C7H14N2S4 (P-1, no. 2) / ML-r2SCAN+rVV10 / bulk/shear modulus ratio: 2.23
La6Mg2TiAl6Si4Rh3 (C2/m) / ML-r2SCAN meta-GGA / bulk/shear modulus ratio: 1.68
Sc6CuP2Te3 (C2/m, no. 12) / ML-r2SCAN meta-GGA / bulk/shear modulus ratio: 1.73
Al6Fe13B13 (P4/mbm, no. 127) / ML-r2SCAN meta-GGA / bulk/shear modulus ratio: 1.40
Hf6Ge2Ru12Pt (Cm, no. 8) / ML-r2SCAN meta-GGA / bulk/shear modulus ratio: 2.39
Hf3Ti5Al10Ge2Pd12Rh8 (P4/mmm) / ML-r2SCAN meta-GGA / bulk/shear modulus ratio: 2.86
SrH2P4S12 (Pmma) / ML-r2SCAN meta-GGA / bulk/shear modulus ratio: 2.10
Fe3Bi7O14 (Cc, no. 9) / ML-r2SCAN+U / bulk/shear modulus ratio: 2.27
Mo2Co2BeSi (P1) / ML-r2SCAN meta-GGA / bulk/shear modulus ratio: 1.78
RhCuSi (P4/nmm, no. 129) / ML-r2SCAN meta-GGA / bulk/shear modulus ratio: 2.56
GaCoIr4 (Pmmm, no. 47) / ML-r2SCAN meta-GGA / bulk/shear modulus ratio: 2.02
Mn3AlSi2 (P4mm, no. 99) / ML-r2SCAN meta-GGA / bulk/shear modulus ratio: 1.49
Ni6Si2P (P-62m, no. 189) / ML-r2SCAN meta-GGA / bulk/shear modulus ratio: 2.94
Y5Zr4ScCrCuPd6 (Pmc2_1, no. 26) / ML-r2SCAN meta-GGA / bulk/shear modulus ratio: 3.09
Bi6SiO8(PO4)2 (C2, no. 5) / ML-r2SCAN meta-GGA / bulk/shear modulus ratio: 1.70
Mg2PbSe4 (Pnma, no. 62) / ML-r2SCAN+rVV10 / bulk/shear modulus ratio: 2.16